Q: What does ML-DFT-r2SCAN give for In$_3$RuLa$_2$ in No. 69?
A: The reflectance (650 nm) is 53.4 %.

Q: What does ML-DFT-r2SCAN give for HfAu$_2$Co$_6$N in No. 123?
A: The reflectance (650 nm) is 56.0 %.

Task: estimate the ML-DFT-r2SCAN result for BaMg6Ga6 in Immm.
Answer: reflectance (650 nm) 75.0 %

Task: estimate the ML-DFT-r2SCAN result for WRu$_3$Y$_3$O$_7$ in No. 63.
Answer: reflectance (650 nm) 38.5 %

Task: estimate the ML-DFT-r2SCAN result for Gd$_2$Al$_6$Ag$_3$Sb$_{12}$W$_3$ in No. 63.
Answer: reflectance (650 nm) 49.4 %

Q: What does ML-DFT-r2SCAN give for Zr$_3$GeN$_2$ in No. 83?
A: The reflectance (650 nm) is 57.8 %.

Q: What does ML-DFT-r2SCAN give for Ca16Ta21Al5Ga3As7Pd28 in I4/mmm?
A: The reflectance (650 nm) is 50.7 %.

Task: estimate the ML-DFT-r2SCAN result for GaAuSr$_4$ in No. 15.
Answer: reflectance (650 nm) 61.7 %

Task: estimate the ML-DFT-r2SCAN result for Ru$_4$Ca in No. 63.
Answer: reflectance (650 nm) 64.8 %

Task: estimate the ML-DFT-r2SCAN result for Ru$_{12}$TaTi$_3$ in No. 123.
Answer: reflectance (650 nm) 61.0 %

Q: What does ML-DFT-r2SCAN give for Zn$_3$RhW in No. 15?
A: The reflectance (650 nm) is 55.3 %.

Task: estimate the ML-DFT-r2SCAN result for CaLaY8ZrAl in F-43m.
Answer: reflectance (650 nm) 58.7 %

Task: estimate the ML-DFT-r2SCAN result for Rh3TeS4 in P-43m.
Answer: reflectance (650 nm) 45.6 %

Q: What does ML-DFT-r2SCAN give for NiCuCoBSe in No. 166?
A: The reflectance (650 nm) is 51.9 %.

Task: estimate the ML-DFT-r2SCAN result for Cu$_4$TiB in No. 191.
Answer: reflectance (650 nm) 58.2 %

Q: What does ML-DFT-r2SCAN give for PdSc$_3$S in No. 63?
A: The reflectance (650 nm) is 52.5 %.

Q: What does ML-r²SCAN+rVV10 give for Sr2LaMn2 in C2/m?
A: The reflectance (650 nm) is 54.4 %.

Q: What does ML-DFT-r2SCAN give for MgTa2TiFeIr4 in P3m1?
A: The reflectance (650 nm) is 50.3 %.

Q: What does ML-DFT-r2SCAN give for MgZr5Ga6 in Immm?
A: The reflectance (650 nm) is 50.7 %.

Q: What does ML-r²SCAN+rVV10 give for PdCaB in No. 109?
A: The reflectance (650 nm) is 53.3 %.

Q: What does ML-DFT-r2SCAN give for Ga$_5$IrW$_2$ in No. 115?
A: The reflectance (650 nm) is 48.4 %.

Q: What does ML-DFT-r2SCAN give for ZnY$_4$ in No. 139?
A: The reflectance (650 nm) is 48.6 %.

Q: What does ML-DFT-r2SCAN give for Cd$_2$Ca in No. 74?
A: The reflectance (650 nm) is 71.5 %.

Q: What does ML-DFT-r2SCAN give for Co$_5$V$_3$Hf$_2$As$_5$ in No. 12?
A: The reflectance (650 nm) is 53.1 %.